Calculated results with some random noise added

monoclinic HfO2, vacancy-lithium pair (V_Hf–Li_i) by approximate hybrid DFT (HSE06) (remark: the host may rearrange around v_Hf–Li_i(+1); the host may rearrange around v_Hf(0)) → association energy ((V_Hf-Li_i) (q = +1) formed from V_Hf (q = 0) + Li_i (q = +1), > 0 is attractive) 2.21 eV